# Predictions of a model fitted to DFT for real and hypothetical materials

Calculations on a selenium-site vacancy in rhombohedral ordered BeSe0.5S0.5 (R3m, #160) (under the most favorable growth conditions for the defect) with ML-r2SCAN with HSE06 band edges (remark: further charges may be stable) yield an E_form (E_F at midgap) of 2.81 eV. Calculations on sodium at an interstitial site in monoclinic ZnW2O5 (P2_1, #4) with an ML model of the study of a defect (r2SCAN, against HSE06's band edges) (remark: further charges may be stable) yield an E_form (mid-gap Fermi level, growth conditions favoring the defect) of 2.05 eV. With ML-r2SCAN with HSE06 band edges, we obtain for a fluorine-on-carbon antisite in monoclinic RbCO2F (P2_1/c, #14) (under the most favorable growth conditions for the defect) (remark: further charges may be stable) an E_form (E_F at midgap) of 2.57 eV. Calculations on Sb on Ge's site in GeC (P3m1) with an ML model of the study of a defect (r2SCAN, against HSE06's band edges) (remark: further charges may be stable) yield an E_form (mid-gap Fermi level, growth conditions favoring the defect) of 2.07 eV. With ML-r2SCAN+rVV10 with HSE06 band edges, we obtain for the cadmium self-interstitial in trigonal LaCdPSe (P-3m1, #164) (under the most favorable growth conditions for the defect) (remark: further charges may be stable) an E_form (E_F at midgap) of 1.07 eV. Calculations on Y on Ba's site in Ba2Bi2O5 (P21/c) (in the growth that favours it most) with ML-r2SCAN with HSE06 band edges (remark: further charges may be stable) yield an E_form (E_F at midgap) of 0.39 eV. With an ML model of the study of a defect (r2SCAN, against HSE06's band edges), we obtain for carbon at an interstitial site in monoclinic CaMo2O7 (P2_1/c, #14) (remark: further charges may be stable) an E_form (mid-gap Fermi level, growth conditions favoring the defect) of 3.37 eV. With ML-r2SCAN with HSE06 band edges, we obtain for hydrogen at an interstitial site in triclinic Ag3Cu3P2S8 (P1, #1) (under the most favorable growth conditions for the defect) (remark: further charges may be stable) an E_form (E_F at midgap) of 1.76 eV. Calculations on a carbon-site vacancy in triclinic C21H15NO3 (P-1, #2) (under the most favorable growth conditions for the defect) with ML-r2SCAN with HSE06 band edges (remark: further charges may be stable) yield an E_form (E_F at midgap) of 0.38 eV. Calculations on antimony replacing germanium in tetragonal Ag6GeO4(SO4) (I4_1/amd, #141) with an ML model of the study of a defect (r2SCAN, against HSE06's band edges) (remark: further charges may be stable) yield an E_form (mid-gap Fermi level, growth conditions favoring the defect) of 1.60 eV. Calculations on lithium replacing magnesium in rhombohedral MgPdF6 (R-3, #148) (under the most favorable growth conditions for the defect) with ML-r2SCAN with HSE06 band edges (remark: further charges may be stable) yield an E_form (E_F at midgap) of 0.75 eV. With an ML model of the study of a defect (r2SCAN+rVV10, against HSE06's band edges), we obtain for chromium replacing magnesium in trigonal Mg3RuI8 (P-3m1, #164) (remark: further charges may be stable) an E_form (mid-gap Fermi level, growth conditions favoring the defect) of 0.34 eV. Calculations on Te on Bi's site in YBiO3 (Pnma) (in the growth that favours it most) with ML-r2SCAN with HSE06 band edges (remark: further charges may be stable) yield an E_form (E_F at midgap) of 1.01 eV. Calculations on a cesium-site vacancy in monoclinic Fr5Cs5Cu2P4 (Cm, #8) (under the most favorable growth conditions for the defect) with ML-r2SCAN+rVV10 with HSE06 band edges (remark: further charges may be stable) yield an E_form (E_F at midgap) of 0.46 eV. With ML-r2SCAN with HSE06 band edges, we obtain for La on In's site in LaInO3 (P63cm) (in the growth that favours it most) (remark: further charges may be stable) an E_form (E_F at midgap) of 0.60 eV. Calculations on the boron self-interstitial in tetragonal K3BAs2 (P4_2/mnm, #136) (under the most favorable growth conditions for the defect) with ML-r2SCAN with HSE06 band edges (remark: further charges may be stable) yield an E_form (E_F at midgap) of 3.05 eV. Calculations on a silicon-on-gallium antisite in tetragonal MgGa2SiP4 (I-42m, #121) (under the most favorable growth conditions for the defect) with ML-r2SCAN with HSE06 band edges (remark: further charges may be stable) yield an E_form (E_F at midgap) of 0.12 eV. With ML-r2SCAN with HSE06 band edges, we obtain for tungsten replacing hydrogen in triclinic C13H11ClN2O2 (P-1, #2) (under the most favorable growth conditions for the defect) (remark: further charges may be stable) an E_form (E_F at midgap) of 5.28 eV. Calculations on B on As's site in ScPdAs (F-43m) (in the growth that favours it most) with ML-r2SCAN with HSE06 band edges (remark: further charges may be stable) yield an E_form (E_F at midgap) of 3.17 eV. Calculations on Ca on Sn's site in MgSnAsP (I212121) (in the growth that favours it most) with ML-r2SCAN+rVV10 with HSE06 band edges (remark: further charges may be stable) yield an E_form (E_F at midgap) of 2.82 eV. With ML-r2SCAN with HSE06 band edges, we obtain for a tellurium-on-cadmium antisite in cubic MgZn14CdTe16 (F-43m, #216) (under the most favorable growth conditions for the defect) (remark: further charges may be stable) an E_form (E_F at midgap) of 1.67 eV. Calculations on Bi on S's site in SnS (P-1) (in the growth that favours it most) with ML-r2SCAN with HSE06 band edges (remark: further charges may be stable) yield an E_form (E_F at midgap) of 0.85 eV. Calculations on manganese replacing iron in triclinic FeSi6P4 (P1, #1) with an ML model of the study of a defect (r2SCAN, against HSE06's band edges) (remark: further charges may be stable) yield an E_form (mid-gap Fermi level, growth conditions favoring the defect) of 0.11 eV. With ML-r2SCAN+rVV10 with HSE06 band edges, we obtain for the sulfur self-interstitial in tetragonal BaNd2MnS5 (I4/mcm, #140) (under the most favorable growth conditions for the defect) (remark: further charges may be stable) an E_form (E_F at midgap) of 1.26 eV.